These calculated values have been blurred a little, so none is exact.

Density functional theory with approximate r²SCAN puts the ΔE_seg (GaAs bulk → interface) for P substituting for As at the AlAs/GaAs(001) heterointerface (0.78×10¹⁴ per cm²) at about -0.03 eV.
Note on Mg on Ga's site next to O on N's site in wurtzite GaN (P63mc): binding energy of the complex for Mg(Ga)⁻ + O(N)⁺ ⇌ (Mg(Ga)–O(N))⁰ (isolated defects minus complex) with approximate r²SCAN is about 0.86 eV.
Entry for the In₀.₂₅Ga₀.₇₅N-on-GaN(0001) heterointerface: approximate r²SCAN conduction-band offset (In₀.₂₅Ga₀.₇₅N minus GaN) = -0.59 eV.
System: interstitial Se in the amorphous film of an a-Ti₀.₅₀Si₀.₅₀/Si contact (site 2, 3 Ti and 7 Si neighbors, wide sample 2); functional: approximate HSE06 with spin–orbit coupling; segregation energy relative to the bulk: about -2.45 eV.
The ΔG_seg (bulk → GB) obtained with approximate r²SCAN for Ca in Mo at 550 K is -1.2 eV.
For the B-N pair (B(Si)–N(O)) in hafnon (hafnium(IV) silicate) (remark: B_Si–N_O(+1) has rearranged away from the named sites), we find the approximate HSE06 metastable double donor level (2+/+) below Ec to be 5.7 eV.
This section concerns P substituting for N at the AlN/GaN(0001) heterointerface (0.71×10¹⁴ per cm²), whose ΔE_seg (AlN bulk → interface) in approximate r²SCAN is -1.34 eV.
If you need the ΔE_seg (GaN bulk → interface) for Cd_Al or Cd_Ga at the Al₀.₂₅Ga₀.₇₅N/GaN(0001) interface (2.85×10¹⁴ per cm²), approximate HSE06 gives -0.03 eV.
